Read every value below as a machine-learned estimate of what the stated method would give, not as a calculation or measurement. Some random noise has been added.

Within ML-predicted HSE06, the pair binding energy (energy of the isolated neutral defects minus that of the neutral pair) for the N_Ge substitutional defect directly beside one Ag atom in an interstitial position in germanium comes to 1.3 eV.
Checked the ML-predicted HSE06 defect binding energy (pair and separate parts all uncharged, positive means bound) for one In atom in place of a host Ge atom in the first coordination shell of Nb at an interstitial site in Ge and got 1.4 eV.
For reference, the ML-predicted HSE06 attachment energy (one extra neutral interstitial joining a neutral cluster, positive if bound) for interstitial Ta added to a complex of one vacancy and one Sb on adjoining lattice sites in silicon is about 3.0 eV.
Note that the ML-predicted HSE06 pairing energy (isolated neutral defects minus neutral pair, positive if bound) for a pair of adjacent defects in Si (Fd-3m) comprising the Be_Si substitutional defect and substitutional La on the Si site is 2.1 eV.
With ML-predicted HSE06, the neutral complex binding energy for Zr on a host lattice site and a single Ta atom replacing Ge side by side in Ge (Fd-3m) is 1.8 eV.
Note that the ML-predicted HSE06 pair dissociation energy (energy needed to split the neutral pair into isolated neutral defects) for the As_Ge substitutional defect immediately neighbouring a single Al interstitial in Ge is 0.5 eV.
If ML-predicted HSE06 is used for an extra O atom between lattice sites adjacent to substitutional Pt in germanium (remark: all defects neutral), the resulting binding energy is about 0.1 eV.
ML-predicted HSE06 puts the neutral-pair binding energy (positive when the pair is more stable than its separate neutral parts) for an extra Pt atom between lattice sites paired with substitutional Ta on the Si site at nearest-neighbour distance in SiGe, ordered as zinc blende (the real alloy is random) at 0.94 eV.
For the complex formed when the O_i defect joins a monovacancy with four Mg substituted in its first shell in germanium, the neutral-interstitial binding energy expected from ML-predicted HSE06 is 5.3 eV.
Evaluating the interstitial trapping energy (energy before capture minus energy after, neutral charge states throughout) for a complex of one vacancy and two In on adjoining lattice sites in Ge (Fd-3m) after capturing a single vanadium interstitial with ML-predicted HSE06 gives about 2.3 eV.
Evaluating the sequential binding energy (energy with which the preformed neutral cluster holds one further neutral interstitial) for an interstitial Ru atom bound to a vacant site bordered by three B in substitutional positions in Si with ML-predicted HSE06 gives 3.80 eV.
At the ML-predicted HSE06 level, the defect-pair binding energy (all species neutral, positive for attraction) for the Fe_i defect with the Ag interstitial as its nearest neighbour in SiGe, ordered as zinc blende (the real alloy is random) is about 0.4 eV.
ML-predicted HSE06 binding energy (separated minus paired, all defects neutral) for the first-neighbour pair formed by the F_i defect and one Ru atom in an interstitial position in Ge: 0.7 eV.
ML-predicted HSE06 puts the defect-defect binding energy for a defect pair in SiGe, ordered as zinc blende (the real alloy is random) with Ni at a site normally held by Ge next to the Ru_Si substitutional defect (remark: all defects neutral) at 0.3 eV.
Note on SiGe, ordered as zinc blende (the real alloy is random) containing the Pt_i defect and N substituting for Si as nearest neighbours: pair binding energy (neutral charge states, negative if unbound) with ML-predicted HSE06 is 1.48 eV.
ML-predicted HSE06 predicts the binding energy (cost of moving the two defects far apart, all species neutral) for a complex of one Mn atom in an interstitial position and a substitutional Pt atom at nearest-neighbour separation in Ge (Fd-3m) to be 1.3 eV.
Using ML-predicted HSE06, we find that the interstitial trapping energy (energy before capture minus energy after, neutral charge states throughout) for an interstitial Na atom bound to the Ga4V complex in Ge (Fd-3m) is 1.6 eV.
